Rough figures, taken from calculations and perturbed at random

[approximate HSE06] monoclinic HfO2, N substituting for O beside La in place of one Hf atom (remark: La_Hf–N_O(+5) may not be converged; La_Hf–N_O(+4) may not be converged; the host may rearrange around La_Hf–N_O(+4)): (+5/+4) level measured from the valence band maximum = 0.87 eV